Neural-network predictions for real and hypothetical materials (not simulated directly)

[ML-r2SCAN+rVV10] CuSO3 [P-1, #2], for T = 300 K: percent of lattice heat conduction due to interband phonon tunneling = 8.8
[ML-r2SCAN] Mg5Ti2Zn2In4 [Imm2]: mean imaginary dielectric constant ε₂ due to interband transitions at wavelengths of 800 to 2500 nm = 44.3
[ML-r2SCAN] double perovskite BiLaSr2O6, neutral oxygen monovacancy (V_O), O-rich: change in net magnetisation = 0.01 Bohr magnetons
[ML-r2SCAN] Sc8Ta8AlGa7 [R-3]: absorption cross section per unit volume of a small sphere in water from 700 to 1350 nm = 4.55 μm²/μm³
[ML-r2SCAN+rVV10] VTi2Se6 [C2/m, #12]: elastic tensor component C66 = 18.6 GPa
[ML-r2SCAN shifted to the HSE06 gap] ZrC2N4 [P42/mnm, #136]: n(E ⊥ c) at 589 nm = 2.01
[ML-r2SCAN+rVV10] PbZrSeS3 [Pmn21, #31]: estimated smallest direct gap = 0.88 eV
[ML-r2SCAN] Al4CeC4 [P-3m1, #164]: phonon free energy Fph(100 K) = 78.0 meV/atom
[ML-r2SCAN] La6AsP3 [P21/m, #11]: ħω_p (max) = 1.71 eV
[ML-HSE06] ThRb2Ge3F18 [P-1]: estimated smallest direct gap = 8.38 eV
[ML-r2SCAN] La2Y3Cu10Pd5 [Immm]: elastic tensor component C13 = 76 GPa
[ML-r2SCAN] AgNiCoNb [Pmmm, #47]: elastic tensor component C11 = 233 GPa